Estimates for ideal, clean interfaces

titanium dioxide (100) (P4₂/mnm)/cesium auride (100) (Pm3̄m) by ML-r²SCAN+rVV10 => work of separation 0.48 J/m²
Cmcm V2B3(010) on C2/m CuAl(11-2) by ML-r²SCAN+rVV10 => work of separation 3.85 J/m²
molybdenum(100) (Im3̄m)/YZn(111) (Pm3̄m) by ML-r²SCAN+rVV10 => work of separation 3.49 J/m²
SrMg(100) (Pm3̄m)/titanium(101̄1) (P6₃/mmc) by ML-r²SCAN+rVV10 => work of separation 2.13 J/m²
indium fluoride (0001) (R3̄c)/selenium(101̄0) (P3₁21) by ML-r²SCAN+rVV10 => work of separation 0.3 J/m²
copper(111) (Fm3̄m)/iridium monosilicide (011) (Pnma) by ML-r²SCAN+rVV10 => work of separation 3.17 J/m²
P4/mmm TiAl(001) on Fm-3m SrF2(111) by ML-r²SCAN+rVV10 (remark: this method failed a lab check: work of separation) => work of separation 0.72 J/m²
Fm-3m Al(110) on Pnma SrNbO3(100) by ML-r²SCAN+rVV10 => work of separation 1.91 J/m²
Pnma CaTiO3(001) on Fm-3m Mg2Si(110) by ML-r²SCAN+rVV10 => work of separation 1.27 J/m²
cadmium sulfide (110) (F4̄3m)/sodium telluride (110) (Fm3̄m) by ML-r²SCAN+rVV10 => work of separation 0.53 J/m²
Fm-3m Ir(100) on I-42d CuGaSe2(110) by ML-r²SCAN+rVV10 (remark: this method failed a lab check: work of separation) => work of separation 2.72 J/m²
SrHg(111) (Pm3̄m)/gold(100) (Fm3̄m) by ML-r²SCAN+rVV10 => work of separation 2.08 J/m²
trinickel phosphide (110) (I4̄)/Bi₄Se₃(0001) (R3̄m) by ML-r²SCAN+rVV10 => work of separation 1 J/m²
niobium arsenide (101) (I4₁md)/platinum ditelluride (0001) (P3̄m1) by ML-r²SCAN+rVV10 => work of separation 0.99 J/m²
F-43m LiZnN(100) on F-43m AlAs(110) by ML-r²SCAN+rVV10 => work of separation 0.7 J/m²
Y₂BiO₂(101) (I4/mmm)/KPrO₂(101̄4) (R3̄m) by ML-r²SCAN+rVV10 (remark: this method failed a lab check: work of separation) => work of separation 0.84 J/m²
Zr₃Te(100) (I4̄)/ZrRh₃(100) (Pm3̄m) by ML-r²SCAN+rVV10 => work of separation 4.22 J/m²
palladium(110) (Fm3̄m)/Ir₃Si(110) (I4/mcm) by ML-r²SCAN+rVV10 => work of separation 4.44 J/m²
Im-3m Na(100) on I41/a BaMoO4(001) by ML-r²SCAN+rVV10 (remark: this method failed a lab check: work of separation) => work of separation 0.4 J/m²
Pm-3m LaCd(110) on Pnma SrZnO2(100) by ML-r²SCAN+rVV10 (remark: this method failed a lab check: work of separation) => work of separation 1.72 J/m²
KErTe₂(0001) (R3̄m)/AgScSe₂(101̄0) (P3̄m1) by ML-r²SCAN+rVV10 => work of separation 0.3 J/m²
InGaAs₂(100) (P4̄m2) [zincblende (110)]/barium zincate (011̄2) (P3₁21) by ML-r²SCAN+rVV10 => work of separation 1.06 J/m²
V₃B₄(001) (Immm)/uranium trioxide (100) (Pm3̄m) by ML-r²SCAN+rVV10 (remark: this method failed a lab check: work of separation) => work of separation 3.39 J/m²
I41md NbP(101) on Pmn21 Cu2ZnSiS4(110) by ML-r²SCAN+rVV10 (remark: this method failed a lab check: work of separation) => work of separation 0.84 J/m²